Surrogate-model predictions

Calculations on Bi on Si's site next to interstitial Cu in diamond cubic Si [Fd-3m] with estimated HSE (remark: shallow levels aren't counted) yield a (+1/0) charge transition level above the VBM of 0.81 eV. With surrogate HSE, we obtain for a nearest-neighbor C$_{O}$–Li$_{Ti}$ pair in anatase O$_2$Ti [No. 141] (remark: shallow levels aren't counted) a (+3/+1) charge transition level above the VBM of 2.94 eV. With ML-predicted HSE, we obtain for a nearest-neighbor Te$_{P}$–Mn$_{i}$ pair in zinc-blende GaP [No. 216] (remark: shallow levels aren't counted) a (+2/+1) charge transition level above the VBM of 0.85 eV. With ML-HSE, we obtain for a nearest-neighbor Br$_{C}$–O$_{C}$ pair in 4H-CSi (remark: shallow levels aren't counted) a (+3/+2) charge transition level above the VBM of 1.68 eV. With ML-predicted HSE, we obtain for a nearest-neighbor La$_{Al}$–Be$_{i}$ pair in corundum (Al$_2$O$_3$) (remark: shallow levels aren't counted) a (+3/+2) charge transition level above the VBM of 0.11 eV. With ML-HSE, we obtain for a nearest-neighbor As$_{O}$–Ba$_{Zr}$ pair in baddeleyite (O$_2$Zr) (remark: shallow levels aren't counted) a (+5/+3) charge transition level above the VBM of 1.35 eV. With ML-HSE, we obtain for a nearest-neighbor P$_{Hf}$–Si$_{Hf}$ pair in monoclinic HfO$_2$ (remark: shallow levels aren't counted) a (-2/-3) charge transition level above the VBM of 5.01 eV. With ML-predicted HSE, we obtain for a nearest-neighbor P$_{O}$–K$_{i}$ pair in β-Ga$_2$O$_3$ (remark: shallow levels aren't counted) a (+5/+4) charge transition level above the VBM of 0.87 eV. With ML-HSE, we obtain for a nearest-neighbor N$_{Ge}$–K$_{i}$ pair in zinc-blende Si$_{0.5}$Ge$_{0.5}$ (ordered mixed crystal) (remark: shallow levels aren't counted) a (+1/0) charge transition level above the VBM of 0.14 eV. Calculations on Fe on Al's site next to interstitial O in wurtzite AlN [P63mc] with ML-HSE (remark: shallow levels aren't counted) yield a (0/-2) charge transition level above the VBM of 2.95 eV. With ML-estimated HSE, we obtain for C on Zr's site next to Cu on Hf's site in HfZrO4 [Pc] (an ordered alloy) (remark: shallow levels aren't counted) a (-1/-2) charge transition level above the VBM of 1.93 eV. With estimated HSE, we obtain for Te on O's site next to interstitial vanadium (V, which isn't a vacancy) in bixbyite In2O3 [Ia-3] (remark: shallow levels aren't counted) a (+3/+2) charge transition level above the VBM of 1.99 eV.